Rough figures, taken from calculations and perturbed at random

{"formula": "anatase TiO2", "case": "Al_Ti-N_O complex", "xc": "approximate HSE06", "remark": "Al_Ti–N_O(+6) may not be converged", "transition level above valence band (+6/+4) [eV]": 1.99}
{"formula": "β-Si3N4", "case": "B occupying one Si site immediately neighbouring Si substituting for N", "xc": "approximate HSE06", "remark": "B_Si–Si_N(0) can rearrange into a lower defect; B_Si–Si_N(-2) can rearrange into a lower defect; B_Si–Si_N can rearrange into a lower defect", "thermodynamic 0/-2 level above the valence band [eV]": 3.89}